Estimates, from a fitted model

For each compound: ML-estimated thermal conductivity [W/(m K)]; ML-estimated incompressibility [gigapascals]; ML-estimated isotropic shear modulus [GPa]; ML-estimated average atomic volume [Å³ per atom]; ML-estimated Debye temperature θ_D [K]
Cu<sub>5</sub>O<sub>25</sub>Se<sub>6</sub>Tl<sub>4</sub> = 1.6 40.4 19.3 14.42 250
BaP<sub>12</sub>Se<sub>4</sub> = 1.6 22.9 15.8 23.5 240
AuMnP = 2.6 101 38.9 16.40 240
Hf<sub>2</sub>La<sub>3</sub>NO<sub>11</sub> = 1.7 128 55 13.85 380
F<sub>12</sub>La<sub>6</sub>OsSr = 1.4 62 27.1 18.60 270
Ba<sub>6</sub>Fe<sub>4</sub>P<sub>9</sub>Sb<sub>12</sub> = 1.3 51 32.6 25.1 260
AgBiOTe = 0.61 67 21.4 21.3 180
Ag<sub>2</sub>Se<sub>4</sub>SnSr = 0.49 36.7 14.3 26.5 160
CeFO = 4.3 116 54 15.42 380
BiLiTe<sub>2</sub> = 0.70 30.4 16.8 28.9 170
BaRh12Ru4 = 31 220 106 15.00 380
Ca<sub>0.4</sub>Sr<sub>0.6</sub>F<sub>2</sub> = 4.0 72 36.3 15.11 410
NiP<sub>8</sub>Ru = 9 132 94 15.20 560
BaS<sub>3</sub>Sn = 1.0 53 27.6 24.7 270
LiPS2 (Pna21) = 2.7 25.2 15.3 19.13 310
CsNaS<sub>2</sub>Zn = 1.0 28.8 16.2 25.8 240